Estimates from a network trained on simulations for possibly hypothetical materials.

ML-DFT-r2SCAN gives Nb14V2Zn13Mo in P4/mmm, No. 123 a density of 8.24 g/cm³.